Approximate values from a learned model for materials that may not exist (not simulated directly).

Crystal, Theory, Remark, "Φm,eff [eV]"
"crystalline Ga3Pt/HfO2 stack, interfacial oxygen 4.5 nm⁻²", ML-r2SCAN meta-GGA, a learned potential made the glass; this method failed a lab check, 4.49